compound, space group, method, largest shear thickness coupling k2 [%]
tetragonal ScBiV2O8, I-4m2, ML-DFT-r2SCAN, 1.5
cubic BaZnMgWO6, F-43m, ML-DFT-r2SCAN, 2.4
hexagonal BaI2, -, ML-r2SCAN+rVV10 and r2SCAN, 15.5
rhombohedral Mg2GaAsO6, R3, ML-DFT-r2SCAN, 3.6
trigonal In6AsP5, P3m1, ML-r2SCAN+rVV10 and r2SCAN, 0.1
orthorhombic CdBeS2, Pna2_1, ML-DFT-r2SCAN, 1.2
rhombohedral NdRh3(ScO3)4, R32, ML-r2SCAN+U and HSE06, 3.0
cubic MgHg3Se4, P-43m, ML-r2SCAN+rVV10 and r2SCAN, 4.8
triclinic SrPrMnSnO6, P1, ML-r2SCAN+U and HSE06, 0.6
trigonal Sb2F7, P3, ML-DFT-r2SCAN, 20.6
trigonal BaNiIrO6, P312, ML-r2SCAN+U and HSE06, 0.9
hexagonal Zn2Ge3O8, P6_3mc, ML-r2SCAN and HSE06, 0.2
YGa3(BO3)4, R32, ML-DFT-r2SCAN, 13.9
monoclinic Ca2MgVO7, Cm, ML-r2SCAN+U and HSE06, 5.3
Sc2Hf8O19, P-4m2, ML-DFT-r2SCAN, 3.5
triclinic TiIn8Ag8Sn7S32, P1, ML-DFT-r2SCAN, 4.1
rhombohedral La4AgBiS8, R3m, ML-r2SCAN+rVV10 and r2SCAN, 2.4
monoclinic KHSe4O4Cl2, Pm, ML-DFT-r2SCAN, 3.6
ZnAl2Se2S2, C2, ML-DFT-r2SCAN, 0.7
Sr9Y4Mg3Ni8Sb32, P1, ML-r2SCAN+U and HSE06, 1.5
monoclinic BaMnTeO6, C2, ML-r2SCAN and HSE06, 2.5
monoclinic LaMgCoSnO6, Pc, ML-r2SCAN+U and HSE06, 2.8
rhombohedral MgZnTeS, R3m, ML-DFT-r2SCAN, 1.0
Ba3Sr9Al4O16F4, P422, ML-DFT-r2SCAN, 0.0